At the ML model of a dielectric-dependent hybrid + SOC level, the β-AlGaO3/β-(In0.125Ga0.875)2O3 interface grown on β-Al0.5In0.25Ga1.25O3(001) (remark: this method failed a lab check) shows a VBO (β-AlGaO3 relative to β-In0.25Ga1.75O3) of -0.09 eV.
According to ML-DFT-r2SCAN, a neutral oxygen monovacancy (V_{O}) in Sc3O5 in C2/c (O-rich conditions) has a defect formation energy of 1.16 eV.
According to ML-DFT-r2SCAN, Mg2Pd6P in Immm has a room-temperature resistivity of 17.8 uOhm cm.
At the ML-DFT-r2SCAN level, the (301) surface plane of YOsIr in Imma shows a work function of 3.75 eV.
At the ML-DFT-r2SCAN level, CaYbZn2NiAs4 in F-43m shows an ω_p of 2.61 eV.
According to ML-DFT-HSE06, the (10-2) surface plane of C14H13CoNO7 in P-1 (from the bulk band edges) has an ionization potential (IP) of 6.09 eV.
According to ML-DFT-HSE06, Ca2NiPd4As3 in P-4m2 has a predicted band gap of 0.00 eV.
At the ML-DFT-HSE06 level, AsNb2ScTe4 in P4/mmm shows a heat of formation of -0.70 eV atom⁻¹.
According to ML-DFT-r2SCAN, the (310) surface plane of BaLaSn2 in Cmcm has a work function of 3.11 eV.
At the ML-r2SCAN+rVV10 level, glassy Al2O3-doped TiO2 (19 mol% Al2O3) (remark: a learned potential made the glass) shows a mass density of 3.73 g/cm3.
At the ML-r2SCAN with HSE06 band edges level, magnesium at the scandium position (Mg_{Sc}) in orthorhombic Sr2ScGaO5 (remark: further charges may be stable) shows an E(0/1-) - E_VBM of 0.91 eV.
According to ML-DFT-r2SCAN, the (011) surface plane of NbMo3 in Immm has a surface formation energy of 3.25 J m-2.
According to ML-DFT-r2SCAN, Y2SnGe2 in Cmmm has a heat of formation of -0.73 eV atom⁻¹.
According to ML-DFT-r2SCAN, CaCoC2 in Amm2 has an ω_p of 1.27 eV.
At the ML-DFT-r2SCAN level, an isolated Ir solute atom in Fe in Im-3m shows a solution energy relative to the elemental solute of -0.12 eV.
According to ML-r2SCAN+rVV10 with HSE06 band edges, a potassium hexafluorosilicate (111)/Ca3SiO(001) junction has a VBO (K2SiF6 relative to Ca3SiO) of -7.25 eV.
At the ML-DFT-r2SCAN level, the rhodium–tin anti-site defect pair in Rh3Sn4 in R-3m (charge: 0) shows a swap energy ΔE_swap for two nearby atoms of 2.44 eV.
At the ML-r2SCAN+rVV10 level, thorium(100) with a CaMg2As2(10-11) overlayer (remark: this method failed a lab check) shows a W_sep of 1.29 J m-2.
According to ML-r2SCAN+rVV10 with HSE06 band edges, a silicon(100)/dicalcium silicide (001) junction has a VBO (Si relative to Ca2Si) of -0.37 eV.
At the ML-DFT-r2SCAN level, the Ni3Ge/c-BN(001) interface shows an interfacial energy σ of 4.28 J m-2.
According to ML-DFT-r2SCAN, the (110) surface of Ir2NbPd in Fm-3m has an oxygen adsorption energy calculated with the r²SCAN functional of -1.00 eV.
According to ML-DFT-r2SCAN, W3Ru3Cd in Pbcm has an ω_p of 3.55 eV.
At the ML-DFT-r2SCAN level, Lu2Co2O5 in Pca21 shows a heat of formation of -2.61 eV atom⁻¹.
According to ML-HSE06 + SOC, the InGaAs (In content 50%)/CdMgS (Cd content 68.75%) interface grown on In0.75Al0.25P(001) (remark: this method failed a lab check) has a VBO (In0.5Ga0.5As relative to Cd0.6875Mg0.3125S) of 1.72 eV.